Formula & Symmetry & System & Functional & Remark & E(0/-1) - E_VBM [eV] \\
\hline
BP & F-43m, no. 216 & phosphorus self-interstitial & ML-DD-RSH-CAM & further charges may be stable & 1.32 \\
CaLaAgHgO4 & P2/c & Li on Ca's site & ML-hybrid DFT (HSE06) & further charges may be stable & 0.54 \\
ordered CaMgGe0.5Si0.5 & P4mm, no. 99 & gallium atom occupying a germanium lattice site & ML-r²SCAN with HSE06 band edges & further charges may be stable & 0.02 \\
Al2O3 (aluminum oxide) & Pna21, no. 33 & cobalt atom occupying an aluminum lattice site & ML-hybrid DFT (HSE06) & further charges may be stable & 2.79 \\
Cd2ZnTe3 (cadmium zinc telluride) & Cc, no. 9 & nitrogen atom occupying a tellurium lattice site & ML-r²SCAN+rVV10 with HSE06 band edges & further charges may be stable & 0.04 \\
Sn3As8 (tin arsenide) & I213, no. 199 & silver atom occupying a tin lattice site & ML-r²SCAN+rVV10 with HSE06 band edges & further charges may be stable & 0.14 \\
RbOH & Pnma, no. 62 & missing rubidium atom & ML-r²SCAN with HSE06 band edges & further charges may be stable & 1.70 \\
Sr2GaAlSe5 & Cmc21 & Mg on Ga's site & ML-r²SCAN+rVV10 with HSE06 band edges & further charges may be stable & 0.42 \\